# A fitted model's guesses (not calculations)

[ML-r²SCAN] Y2TcB2 in P4/mbm, (111) surface: work function φ = 3.11 eV
[ML-r²SCAN+rVV10 with HSE06 band edges] ZnInAsS in R3m, S vacancy, in the growth that favours it most (remark: further charges may be stable): ΔHf (EF = E_VBM + Eg/2) = 1.46 eV
[ML-r²SCAN] rhombohedral Nb12Ga3Sn in R3, No. 146: formation energy from the elements = -0.21 eV atom⁻¹
[ML-r²SCAN] tetragonal Co3Ga2Au in P4/mmm, No. 123: elastic shear modulus = 65 GPa
[ML-r²SCAN] monoclinic Na5PaS5 in C2/m, No. 12, neutral S-site vacancy (V(S)), S-rich conditions: E_form = 4.21 eV
[ML-r²SCAN] cubic Er4RhIn (110) in F-43m, No. 216: work function φ = 3.38 eV
[ML-r²SCAN] Ti2NiZn3 in P6/mmm: estimated Eg = 0.00 eV
[ML-r²SCAN] hexagonal AuCePt6Sn2B2 (11-20) in P6/mmm, No. 191: work function φ = 4.51 eV